Calculated results with some random noise added

theta-Al2O3, Ga-on-Al substitution in the first coordination shell of Mg occupying one Al site
functional: approximate HSE06
Fermi-level-dependent binding energy at the conduction band's bottom: 0.03 eV